Machine-learning estimates, not calculations

Within ML-estimated HSE06, the 1NN complex of the O monovacancy with a single W atom replacing Ga in beta-Ga2O3 (C2/m) is found to have a defect-pair binding energy for W_Ga(0) + v_O(0) → W_Ga–v_O(0) of 0.46 eV.
Within surrogate HSE06, interstitial Cl next to interstitial Li in diamond cubic Si (Fd-3m) is found to have a binding energy with the Fermi level at the conduction band's bottom of 0.68 eV.